Predictions of a model fitted to DFT for known or invented materials:

With ML-DFT-HSE06, we obtain for V on Tb's site in TbBi2O4Br [P4/mmm] (remark: further charges may be stable; 4f levels left out) a (0/+) defect level below the bottom of the conduction band of 1.09 eV. With ML-DD-RSH-CAM, we obtain for Br at the Se position (Br_Se) in TeSe [No. 1] (remark: further charges may be stable) a (0/+) defect level below the bottom of the conduction band of 0.21 eV. Calculations on Sr at the K position (Sr_K) in potassium sodium telluride KNaTe [No. 62] with ML-r2SCAN+rVV10 with HSE06 band edges (remark: further charges may be stable) yield a (0/+) defect level below the bottom of the conduction band of 0.04 eV. Calculations on F at the O position (F_O) in SnB3O6 [No. 205] with ML-r2SCAN with HSE06 band edges (remark: further charges may be stable) yield a (0/+) defect level below the bottom of the conduction band of 1.94 eV.